crystal	symmetry	theory	imaginary part of the interband dielectric function at 2 eV
Sr2LaMg9	R-3m	ML-DFT-r2SCAN	12
cubic Pd2HfSc	Fm-3m, no. 225	ML-DFT-r2SCAN	5.4
ZnNi4Ti	F-43m	ML-DFT-r2SCAN	21
hexagonal TlNb4C2S	P-6m2, no. 187	ML-DFT-r2SCAN	16
monoclinic Ni5Zn2Al6ErLaSr	C2, no. 5	ML-DFT-r2SCAN	16
Y4RhAu12	Im-3m	ML-DFT-r2SCAN	15
orthorhombic Au2SGe3	Pmm2, no. 25	ML-DFT-r2SCAN	24
tetragonal Ag2Ni2AlYSr	I4/mmm, no. 139	ML-DFT-r2SCAN	14
tetragonal Ga4PtNi3Y2	P-4m2, no. 115	ML-DFT-r2SCAN	14
monoclinic Mg2InCa	Cm, no. 8	ML-DFT-r2SCAN	22
MgAlHf6	C2/m	ML-DFT-r2SCAN	23
Sr3Pt8Ge	R3m	ML-DFT-r2SCAN	21
orthorhombic In5ZrLa6	Cmmm, no. 65	ML-DFT-r2SCAN	22
tetragonal Ag4NiRh2	I4/mmm, no. 139	ML-DFT-r2SCAN	18
trigonal Ru2Fe3GaAl4	P-31m, no. 162	ML-DFT-r2SCAN	20
orthorhombic TaPd3Sr	Imma, no. 74	ML-DFT-r2SCAN	18
orthorhombic Ag28Sr3Ba9O16	Amm2, no. 38	ML-DFT-r2SCAN	5.3
tetragonal GaW2Rh4Zr	P4/mmm, no. 123	ML-DFT-r2SCAN	29
tetragonal In5CoZr	P4/mmm, no. 123	ML-DFT-r2SCAN	24
rhombohedral Ag2Pt7La3	R-3m, no. 166	ML-DFT-r2SCAN	23
tetragonal AlRh8	I4/mmm, no. 139	ML-DFT-r2SCAN	29
tetragonal ZnTh4Sc5	P4/mmm, no. 123	ML-DFT-r2SCAN	22
rhombohedral Sc6Ti4MnSb2Pd	R3m, no. 160	ML-DFT-r2SCAN	18
tetragonal RhNiGaMo	I-4m2, no. 119	ML-DFT-r2SCAN	33